According to ML-DFT (r2SCAN), Zn3Te9O16 (P-4m2) has a bulk modulus of 51.0 GPa.